Please note that all values here are machine-learned estimates of the indicated method's results, not actual calculations or measurements. Some random noise has been added.

Based on ML-estimated r2SCAN, the work of separation for Sn(100) in contact with TaN(110) (rock salt structure) across an interface containing 6.1e14 B atoms per square centimetre (remark: not checked against measurements) is estimated at 0.9 J/m².
The ML-estimated HSE06 prediction for the neutral complex binding energy of a substitutional In atom and Cr at a site normally held by Ge side by side in germanium is about 0.6 eV.
With exchange and correlation described by ML-estimated HSE06, the pair dissociation energy (energy needed to split the neutral pair into isolated neutral defects) for a single O interstitial directly beside a single H atom replacing O in ZrSiO4 is about 4.2 eV.
The ML-estimated r2SCAN functional places the relaxed separation energy per unit area for Pt(001) on KCl(110) (rock salt structure) with a sheet density of 1.2e15 Cr atoms per cm² between them (remark: not checked against measurements) at 0.5 J/m².
The neutral-state binding energy that ML-estimated HSE06 assigns to the P_Si substitutional defect and As on the O sublattice on neighbouring sites in HfSiO4 is 3.97 eV.
